Estimated by a model fitted to DFT

compound; symmetry; system; functional; result
SiC; F-43m; Cl_Si + V_Si complex, q = -1, 3C; ML-estimated r2SCAN; migration energy 4.59 eV
Sc2O3; Ia-3; Na hopping via vacancies, bixbyite, on Sc's site, paired with a vacancy of Sc, charge -5; ML-predicted HSE06; long-range migration barrier 2.32 eV
La2O3; P-3m1; Se(O) diffusing via V(O) in the +2 charge state, hexagonal; ML-predicted r2SCAN; migration enthalpy 1.83 eV
TiO2; P42/mnm; migration of interstitial Co, rutile, charge +1; ML-HSE06; migration barrier 0.83 eV